Cs2MnBr6 (Fm-3m), (111) surface / ML-r2SCAN+U+rVV10 / IP: 6.36 eV